# Learned estimates of DFT results

monoclinic Bi₃LuO₆ (P2/c), for T = 300 K; ML-r2SCAN; Γ_4ph as a percentage of Γ_total for heat-carrying phonons 12
tetragonal InFeLa₂C (P4/mmm); ML-r2SCAN; imaginary dielectric function ε_2 (interband only) at 1 eV 32
Li2Nb3Zn4Sb5Pd15 (P4/mmm); ML-r2SCAN; σ_abs/V for a small spherical nanoparticle in water at λ = 700–1350 nm 4.6 μm²/μm³
orthorhombic ordered Sc₀.₁₂₅Al₀.₈₇₅N (Iba2); ML-r2SCAN shifted to the HSE06 gap; zero-frequency electronic refractive index 2.1